Estimates, from a fitted model

Columns: ML-estimated elastic stiffness constant C44 [GPa]; ML-estimated Young's modulus [GPa]; ML-estimated enthalpy of formation [eV/atom]
TaInS4 is 16.9 57 -0.90
SrHf0.93Ti0.07O3 is 100 240 -3.68
Cr0.42Pt0.58 is 137 290 -0.26
LiSi12Ru4 is 98 220 -0.39
MoNbTa is 54 190 -0.12
Er2Zr2O7 is 92 230 -3.84
BaLiCl3 is 17.7 45 -2.63
YCo2SnB2 is 90 220 -0.49
Fe2.83O3.6N0.4 is 61 160 -1.47
Rb0.9Na0.1Ge is 8.2 19 -0.27
Ni2BF7 is 26.3 71 -2.51
YPb is 31.0 80 -0.68
LiBiCl4 is 11.4 26 -1.35
TiNb0.74VW0.26 is 41.4 120 -0.05
Ba2Nb3Sb3SiO16 is 39.0 110 -2.60
NF3 is 1.68 7.2 -0.56
Re0.6Ge0.4 is 76 250 -0.01
Eu2PbO4 is 41.5 110 -2.79
NbGa2 (space group Fd-3m) is 78 200 -0.31
As0.25Bi0.75 (space group R-3m) is 18.2 45 0.00
GeC (space group P63mc, No. 186) is 146 360 0.12
TiVW is 67 180 -0.07
InAsO4 is 51 120 -1.69
F2 is 1.66 9 -0.22
Pt0.1Ru0.9 is 175 460 -0.01
La3Zr is 20.3 45 -0.06
Ti0.18V0.82 is 42.3 100 -0.04
KTm0.06Lu0.94O2 is 44.8 140 -3.09
Al8YbMn4 is 67 170 -0.31
YHS (space group F-43m, No. 216) is 61 140 -1.73
FeAgNiTi3O9 is 66 190 -2.44
SrCoBr4 is 6.4 23 -1.51